ML-r2SCAN gives amorphous strontium tantalum silicon yttrium oxide (Ta/(Sr+Ta+Si+Y) = 0.25, Si/(Sr+Ta+Si+Y) = 0.25, Y/(Sr+Ta+Si+Y) = 0.17) (remark: a learned potential made the glass) a ΔE$_f$ of -3.3 eV atom⁻¹.
ML-r2SCAN gives a neutral Y vacancy in La2Y2Mg3 (space group Cmmm) (Y-rich) a formation energy E$_f$ of 1.5 eV.
ML-HSE06 gives BaAg2ZrSe4 (space group I222) a high-frequency dielectric constant of 6.6.
ML-r2SCAN gives monoclinic Pd$_6$RuMg$_2$ (space group C2/m) an estimated bandgap energy of 0.0 eV.
ML-r²SCAN+U predicts that LiMnRhO4 (space group P4122) (remark: without LO-TO splitting) has an ω$_{max}$(Γ) of 668 cm^-1.
ML-r2SCAN gives orthorhombic Pd$_2$AlO$_5$B (space group Imma) a high-frequency dielectric constant of 5.6.
ML-r2SCAN gives orthorhombic Mg$_2$CaTe$_3$ (space group Immm) a m$_h$ of 0.6 m0.
ML-r2SCAN predicts that ScIr on Si(110), with segregated Te has an interface energy of 0.6 J/m2.